1. C12H14N2O3 (P-1): ML-HSE06 index of refraction 1.7